Values estimated by a neural network for possibly hypothetical materials (not first-principles results).

Crystal; Theory; Remark; Result
amorphous Hf92Zn8 oxide; ML-r2SCAN with HSE06's shift; "a learned potential made the glass; this method failed a lab check"; estimated E_g (Tauc) 5.39 eV
amorphous HfO2 with a crystalline NbAlN2 metal gate; ML-DFT (r2SCAN); a learned potential made the glass; unrelaxed work of separation 2.95 J/m^2